Machine-learning estimates, not calculations

estimated r²SCAN+rVV10 predicts that a film of orthorhombic ScAlO3(110) on hexagonal BN(0001) has a work of separation (WoS) of 0.4 J m-2.

estimated r²SCAN+rVV10 predicts that a film of face-centered cubic Pb(100) on tetragonal CoGa3(100) has a work of separation (WoS) of 1.2 J m-2.

estimated r²SCAN+rVV10 gives a film of face-centered cubic Au(100) on cubic RuAl(100) a work of separation (WoS) of 4.2 J m-2.

estimated r²SCAN+rVV10 predicts that a film of face-centered cubic Pt(100) on hexagonal Zr5Ge3(10-10) has a work of separation (WoS) of 5.7 J m-2.

estimated r²SCAN+rVV10 gives a film of NaCl-type NaI(100) on cubic ZnSe(100) a work of separation (WoS) of 0.3 J m-2.

estimated r²SCAN+rVV10 gives the Al-terminated 211 MAX-type Nb2AlC(0001)/Ir(001) interface (remark: this method has passed no lab check, and failed one on pairs that react) an interfacial cleavage energy of 5.9 J m-2.

estimated r²SCAN+rVV10 predicts that a film of tetragonal BPO4(100) on cubic InSb(100) has a work of separation (WoS) of 0.2 J m-2.

estimated r²SCAN+rVV10 predicts that a film of orthorhombic PtGe2(010) on orthorhombic Sr3P4(110) (remark: this method failed a lab check: work of separation) has a work of separation (WoS) of 1.2 J m-2.

estimated r²SCAN+rVV10 gives a film of orthorhombic Pd3S(001) on cubic GaSb(110) (remark: this method failed a lab check: work of separation) a work of separation (WoS) of 1.9 J m-2.

estimated r²SCAN+rVV10 gives a film of cubic NbC(100) on orthorhombic CaSnO3(001) (remark: this method failed a lab check: work of separation) a work of separation (WoS) of 1.8 J m-2.

estimated r²SCAN+rVV10 gives a film of orthorhombic IrGe(001) on hexagonal NbN(10-10) a work of separation (WoS) of 1.9 J m-2.

estimated r²SCAN+rVV10 predicts that a film of tetragonal CuBSe2(110) on rhombohedral BaSnF6(01-12) has a work of separation (WoS) of 0.3 J m-2.

estimated r²SCAN+rVV10 gives a film of tetragonal SnO(001) on tetragonal Pb2ZrTiO6(100) [perovskite (110)] a work of separation (WoS) of 0.5 J m-2.

estimated r²SCAN+rVV10 gives a film of cubic Nb3Ge(100) on hexagonal FeSn(20-21) a work of separation (WoS) of 3.2 J m-2.

estimated r²SCAN+rVV10 gives a film of half-Heusler LiAlSi(110) on cubic antiperovskite Sr3BiN(110) a work of separation (WoS) of 0.8 J m-2.

estimated r²SCAN+rVV10 predicts that a film of hexagonal V2AlC(0001) on anti-ThCr2Si2-type Gd2BiO2(101) has a work of separation (WoS) of 2.7 J m-2.

estimated r²SCAN+rVV10 predicts that P63/mmc Ru(0001) on R-3m KNdTe2(0001) (remark: this method failed a lab check: work of separation) has a work of separation (WoS) of 0.5 J m-2.

estimated r²SCAN+rVV10 predicts that a film of orthorhombic BaPd(010) on cubic CoSi2(111) has a work of separation (WoS) of 1.6 J m-2.

estimated r²SCAN+rVV10 gives the calcite-type CaCO3(10−14)/Hf(0001) interface (remark: this method failed a lab check: a work of adhesion's change between two substrates) an interfacial cleavage energy of 1 J m-2.

estimated r²SCAN+rVV10 predicts that a film of delafossite PtCoO2(01-12) on orthorhombic CoGe2(110) has a work of separation (WoS) of 2.3 J m-2.

estimated r²SCAN+rVV10 predicts that a film of cubic CsCl(100) on cubic Li2Se(110) has a work of separation (WoS) of 0.6 J m-2.

estimated r²SCAN+rVV10 predicts that a film of α-SeO2(100) on trigonal AlPO4(0001) has a work of separation (WoS) of 1.1 J m-2.

estimated r²SCAN+rVV10 gives a film of α-CaF2(110) on rhombohedral NaInSe2(01-12) a work of separation (WoS) of 0.2 J m-2.

estimated r²SCAN+rVV10 predicts that a film of face-centered cubic Pd(110) on orthorhombic ZrSi(010) has a work of separation (WoS) of 3.7 J m-2.